Estimates for ideal, clean interfaces

Formula & Method & Remark & Work of separation [J/m²] \\
\hline
RhTe (10$\bar{1}$1) deposited on Ni$_3$P (110) & ML-estimated r2SCAN+rVV10 & - & 2.3 \\
CdF$_2$ (110) with a Ru (0001) overlayer & ML-estimated r2SCAN+rVV10 & this method failed a lab check: a work of adhesion's change between two substrates & 1.41 \\
Sb$_2$S$_3$ (100) deposited on TlCl (110) & ML-estimated r2SCAN+rVV10 & - & 0.33 \\
LaRh$_2$ (100) deposited on NbP (103) & ML-estimated r2SCAN+rVV10 & - & 3.25 \\
HgCdTe$_2$ (100) [zincblende (110)] deposited on NaF (100) & ML-estimated r2SCAN+rVV10 & - & 0.17 \\
P4/mmm CoPt(001) on C2/m Al2O3(100) & ML-estimated r2SCAN+rVV10 & this method failed a lab check: work of separation & 0.68 \\
VRh$_3$ (100) deposited on SrNbO$_3$ (101) & ML-estimated r2SCAN+rVV10 & - & 2.8 \\
ZnO (11$\bar{2}$0) deposited on ScAlO$_3$ (001) & ML-estimated r2SCAN+rVV10 & - & 1.37 \\
MgF$_2$ (101) with a La (001) overlayer & ML-estimated r2SCAN+rVV10 & this method failed a lab check: a work of adhesion's change between two substrates & 0.71 \\
Sm$_2$O$_2$S (0001) deposited on Y$_2$Si$_2$O$_7$ (110) & ML-estimated r2SCAN+rVV10 & - & 1.75 \\
Al (110) deposited on AcCl$_3$ (10$\bar{1}$0) & ML-estimated r2SCAN+rVV10 & this method failed a lab check: work of separation & 0.25 \\
BaNb$_4$O$_6$ (100) deposited on ZnCr$_2$O$_4$ (100) & ML-estimated r2SCAN+rVV10 & this method failed a lab check: work of separation & 2.87 \\
PtGe$_2$ (110) deposited on Ta (110) & ML-estimated r2SCAN+rVV10 & - & 3.6 \\
Ru (0001) deposited on Na (110) & ML-estimated r2SCAN+rVV10 & - & 1.6 \\
NbGe$_2$ (10$\bar{1}$0) deposited on LaRh (010) & ML-estimated r2SCAN+rVV10 & - & 2.61 \\
Pd (111) deposited on MgAl$_2$C$_2$ (10$\bar{1}$1) & ML-estimated r2SCAN+rVV10 & this method failed a lab check: work of separation & 2.68 \\
LuRh$_2$ (110) deposited on TaB$_2$ (10$\bar{1}$1) & ML-estimated r2SCAN+rVV10 & - & 3.76 \\
Cr$_2$AlC (0001) deposited on InI (001) & ML-estimated r2SCAN+rVV10 & this method failed a lab check: work of separation & 1.62 \\
β-W (111) deposited on Ga (111) & ML-estimated r2SCAN+rVV10 & - & 4.21 \\
TiGa$_3$ (112) deposited on ScB$_{12}$ (100) & ML-estimated r2SCAN+rVV10 & - & 3.21 \\
ReB$_2$ (11$\bar{2}$0) with a Sc (0001) overlayer & ML-estimated r2SCAN+rVV10 & this method has passed no lab check, and failed one on pairs that react & 4.7 \\
I4/mmm In(101) on Pnnm Pd2B(101) & ML-estimated r2SCAN+rVV10 & - & 2.22 \\
RuIn$_3$ (101) deposited on GeS (001) & ML-estimated r2SCAN+rVV10 & - & 1.21 \\
NbPd$_3$ (101) deposited on HgCdO$_2$ (100) & ML-estimated r2SCAN+rVV10 & this method failed a lab check: work of separation & 3.77 \\